Note: every value here is a machine-learned estimate of the named method's result; none was calculated or measured. Some random noise has been added.

The predicted total vacancy-dopant binding energy for the Bi2In2V complex in Si (remark: all defects neutral), using ML-estimated HSE06, is 7.0 eV.
Method: ML-estimated r2SCAN; property: interfacial dopant segregation energy; structure: a single Ga atom replacing Si at the junction of amorphous Mg0.8Al0.2O1.1 and Si(001) (remark: an idealized interface; a learned potential made the glass); value: 0.34 eV.
The short answer is that the ML-estimated HSE06 neutral-state binding energy for the nearest-neighbour configuration of an interstitial Fe atom and C on the O sublattice in GeO2 (P42/mnm) is about 3.6 eV.
Density functional theory with ML-estimated HSE06 puts the pair stabilization energy (energy saved by combining two neutral defects into a neutral complex) for the first-neighbour pair formed by an interstitial Nb atom and Bi at a site normally held by Ti in anatase TiO2 at 1.57 eV.
ML-estimated HSE06 binding energy (neutral pair relative to its separate neutral parts, positive if bound) for the 1NN complex of a single Cu interstitial with the Cr_i defect in Sc2O3 (Ia-3): about 0.3 eV.
With ML-estimated r2SCAN, the energy of segregation (dopant at the optimal interface site minus dopant in the semiconductor) for a single Zn atom replacing Si at the plane of contact between TiAl3 and Si(001) (remark: an idealized interface) is -2.5 eV.
Going by ML-estimated r2SCAN+rVV10, the film-substrate work of separation (including relaxation, with the impurity remaining on the surface where it is more stable) for an overlayer of Cu(111) on Hf-ended HfB2(0001) (aluminium diboride structure) with Al at an areal density of 2.6 nm^-2 at the buried interface (remark: this method has passed no lab check, and failed one on pairs that react) should be 3.8 J/m².
Going by ML-estimated HSE06, the binding energy of the added interstitial for an interstitial Na atom held at a single Sn3V defect in germanium (remark: all defects neutral) should be 1.1 eV.
In the ML-estimated r2SCAN description of an extra Au atom between lattice sites sitting between the amorphous Zr0.7La0.3O1.85 film and the Si(001) surface (remark: an idealized interface; a learned potential made the glass), the interfacial dopant segregation energy is -0.7 eV.
Next is the interface between Co(0001) and rock salt-type BaO(001) containing Zr impurities at 3.9e14 cm⁻² (remark: this method failed a lab check: a work of adhesion's change between two substrates), where ML-estimated r2SCAN+rVV10 puts the relaxed work of separation (cost per unit area of detaching the film, with the impurity on the more favourable face) at 1.5 J/m².
We report the ML-estimated r2SCAN segregation energy per dopant atom for an interface between IrSi (MnP type) and Si(110) containing substitutional Al (remark: an idealized interface) as -1.5 eV.
At the ML-estimated r2SCAN level, the relaxed work of separation for the Ta(110)/C-ended antiperovskite-type Ti3AlC(111) interface after the addition of P at a coverage of 0.71 ML (remark: not checked against measurements) is about 2.9 J/m².
The ML-estimated r2SCAN prediction for the relaxed adhesion energy (work per area to split the interface, minimized over which surface keeps the impurity) of pseudobrookite-type Ta3N5(110) covered first with 3.6 atoms of H per square nanometre and then with Mo(110) (remark: not checked against measurements) is 1.9 J/m².
The ML-estimated r2SCAN prediction for the film-substrate work of separation (including relaxation, with the impurity remaining on the surface where it is more stable) of Ag(111) on Ta-ended ε-TaN-type TaN(0001) with O impurities at 3.2e14 cm⁻² trapped beneath the film (remark: not checked against measurements) is 1.9 J/m2.
The predicted energy of segregation (dopant at the optimal interface site minus dopant in the semiconductor) for a single Cl interstitial placed at the Mg (hcp)-on-Si(001) interface (remark: an idealized interface), using ML-estimated r2SCAN, is about -2.8 eV.
ML-estimated HSE06 puts the neutral-pair binding energy for a pair of adjacent defects in Ge (Fd-3m) comprising W substituting for Ge and the Ti interstitial at about 2.3 eV.
